Machine-learning estimates for real and hypothetical materials

TaNdBa2O6 (P2_1/c, #14) / ML-HSE06 / optical permittivity ε_opt 4.08
tricalcium divanadate (Ca3V2O8) (P2_1/c, #14) / ML-PBEsol+U / optical permittivity ε_opt 3.58
TiSi26C27 (F-43m, #216) / ML-r2SCAN / electronic contribution to the dielectric constant from r2SCAN 6.85
KSi2O3N (P6322) / ML-r²SCANh / optical permittivity ε_opt 2.59
Fe17Be3Ge10O42 (I-42d, #122) / ML-HSE06 / optical permittivity ε_opt 3.91
potassium iodide (KI) (P6_3mc, #186) / ML-r²SCAN and r²SCAN+rVV10 / optical permittivity ε_opt 2.67
RuSb12O20 (I23) / ML-r2SCAN / electronic contribution to the dielectric constant from r2SCAN 6.22
Dy3YC4N8Cl4 (P21/m) / ML-r2SCAN / optical permittivity ε_opt 3.96
C5H4 (I-42m, #121) / ML-HSE06, on the structure from r²SCAN+rVV10 / optical dielectric constant ε_∞ calculated with HSE06 3.11
Si3GeSbAs3Ir2 (P21/c) / ML-HSE06 / optical permittivity ε_opt 15.8
Rb8KCsH10 (C2/m, #12) / ML-HSE06 / optical permittivity ε_opt 2.64
GeAs4O12 (P-1, #2) / ML-r2SCAN / optical permittivity ε_opt 3.36
MoMn25O40 (P23, #195) / ML-HSE06 / optical permittivity ε_opt 5.83
UK3F7 (I4_1/a, #88) / ML-HSE06 / optical permittivity ε_opt 2.10
C14H15ClN2O (P-1, #2) / ML-HSE06 / optical permittivity ε_opt 2.91
Yb2Ba3O6 (P-1, #2) / ML-r2SCAN / optical permittivity ε_opt 4.10